However they are worded, all statements below give machine-learned estimates of the named method's results, not calculations or measurements. Some random noise has been added.

In ML-r2SCAN+rVV10, the work of separation associated with a film of Ni(111) on N-ended Ta2N(11-21) (ε-Fe2N structure) with N impurities at 7.8e14 cm⁻² at the interface (remark: this method has passed no lab check, and failed one on pairs that react) is 1.68 J/m2.
The short answer is that the ML-HSE06 defect binding energy (pair and separate parts all uncharged, positive means bound) for the Br-on-Se substitution and the Al adatom side by side in monolayer MoSe2 is about 2.8 eV.
Q: What is the ML-r2SCAN segregation energy (final minus initial energy as the dopant leaves the semiconductor interior for the best interface site) for an extra Ti atom between lattice sites at the interface of Ge(001) with an overlayer of amorphous Al2Si2O7 (remark: an idealized interface; a learned potential made the glass)? A: -5.33 eV.
The trapping energy (energy released when the neutral cluster binds one more neutral interstitial) for an interstitial Mo atom attached to a vacancy with four Al on neighbouring lattice sites in Si (Fd-3m), according to ML-HSE06, is 2.2 eV.
Next is the amorphous B0.9Hf0.1O1.55/Si(001) heterointerface hosting a substitutional C atom (remark: an idealized interface; a learned potential made the glass), where ML-r2SCAN puts the segregation energy (energy change on moving the dopant from inside the semiconductor to its most stable interface site) at about -1.3 eV.
Next is an interface between Zr5Si3 and Ge(110) containing one Nb atom in an interstitial position (remark: an idealized interface), where ML-r2SCAN puts the dopant segregation energy (best interface site relative to the semiconductor interior, negative if the interface is preferred) at -3.7 eV.
Modelling a single Se atom replacing Si at the interface between Ti3Pt5 (relaxed from COD 1522192) and Si(111) (remark: an idealized interface) with ML-r2SCAN, one finds that the interface segregation energy is about -1.9 eV.
For reference, the ML-HSE06 trapping energy (energy released when the neutral cluster binds one more neutral interstitial) for Si containing an extra C atom between lattice sites attached to a vacancy with four Ga on neighbouring lattice sites is about 3.9 eV.
